Estimates, from a fitted model

For each compound: ML-estimated band gap [electronvolts]; ML-estimated formation enthalpy [eV/atom]; ML-estimated hardness [GPa]; ML-estimated static dielectric constant ε(0); ML-estimated room-temperature thermal conductivity [W/(m K)]
Na₀.₉Tl₂.₁NbS₄ = 2.3 -0.9 1.1 18 0.59
NdSiSbO6 = 4.9 -2.8 8 12 5.4
GaCdCuS₃ = 2.2 -0.74 3.0 10 2.2
PbTa₂O₆ = 3.3 -2.7 6.6 80 2.3
FeCu0.97Ag0.03O2 = 1.3 -1.3 5.4 16 6.4
BeAgPSe₄ = 2.3 -0.37 3.1 10 1.1
Li₆CoMo₂O₁₀ = 2.3 -2.2 4.7 11 2.3
In₃AgTe₄.₈O₀.₂ = 0.71 -0.37 1.4 13 0.9
Sn₀.₃₅Ge₀.₆₅O = 1.7 -1.4 3.6 17 3.2
Ge₀.₆Sn₀.₄O₂ = 4.1 -2.0 13 13 32
NaCs₂SbI₆ = 1.8 -1.1 0.64 11 0.26
CdCs₃GeP₁₂N₂₃ = 4.3 -0.64 12 9 5.6
Hg₅Ca₃GeSe₁₀ = 1.7 -0.9 1.3 20 0.37
SnAgScTe₄ = 0.29 -0.60 1.6 24 0.75
HgNaAsSe₃ = 1.9 -0.46 0.78 17 0.51
Tb0.15Nd1.85SO2 (P-3m1) = 4.2 -3.6 5.9 15 5.4